Task: estimate the ML-r2SCAN+rVV10 result for MnZrSe4 [P-3m1].
Answer: atomization energy per atom with SOC 4.4 eV per atom

Q: What does ML-r²SCAN give for MnW<sub>4</sub>Mo<sub>5</sub> [P4/mmm, #123]?
A: The atomization energy per atom with SOC is 6.2 eV per atom.

Q: What does ML-r²SCAN give for Al<sub>2</sub>Si<sub>2</sub>SbO [P4/nmm, #129]?
A: The atomization energy per atom with SOC is 4.3 eV per atom.

Q: What does ML-r2SCAN+rVV10 give for TaPtTe<sub>3</sub> [P3, #143]?
A: The atomization energy per atom with SOC is 4.5 eV per atom.

Task: estimate the ML-r2SCAN+rVV10 result for Ca2Zn2Sb3 [C2/m].
Answer: atomization energy per atom with SOC 3.0 eV per atom

Task: estimate the ML-r²SCAN result for Co4La2Pd2Pt [C2/m].
Answer: atomization energy per atom with SOC 4.8 eV per atom

Q: What does ML-r²SCAN give for YCa6Sn2 [Pmm2]?
A: The atomization energy per atom with SOC is 2.9 eV per atom.

Q: What does ML-r²SCAN give for Y<sub>4</sub>AgGe<sub>8</sub> [Pmm2, #25]?
A: The atomization energy per atom with SOC is 4.4 eV per atom.

Task: estimate the ML-r2SCAN+rVV10 result for CaSc<sub>2</sub>SnN [P4/mmm, #123].
Answer: atomization energy per atom with SOC 5.0 eV per atom

Task: estimate the ML-r²SCAN result for Tl<sub>6</sub>Sn<sub>2</sub>PbW<sub>6</sub>O<sub>24</sub> [P-4, #81].
Answer: atomization energy per atom with SOC 5.2 eV per atom

Task: estimate the ML-r2SCAN+rVV10 result for Ba<sub>2</sub>MnAl<sub>2</sub>SnTe<sub>7</sub> [C2/m, #12].
Answer: atomization energy per atom with SOC 3.6 eV per atom

Task: estimate the ML-r²SCAN result for Ta<sub>3</sub>CoSnB<sub>2</sub> [P-1, #2].
Answer: atomization energy per atom with SOC 6.6 eV per atom

Q: What does ML-r²SCAN give for Nb2AuAg [I4/mmm]?
A: The atomization energy per atom with SOC is 4.8 eV per atom.

Q: What does ML-r²SCAN give for Ca<sub>2</sub>TiO<sub>4</sub> [Fddd, #70]?
A: The atomization energy per atom with SOC is 6.2 eV per atom.

Q: What does ML-r²SCAN give for Ba<sub>2</sub>Mg<sub>4</sub>CuAu [Amm2, #38]?
A: The atomization energy per atom with SOC is 2.6 eV per atom.

Q: What does ML-r²SCAN give for Hf<sub>2</sub>Ta<sub>4</sub>Ga<sub>3</sub>Sr<sub>3</sub> [C2/c, #15]?
A: The atomization energy per atom with SOC is 4.8 eV per atom.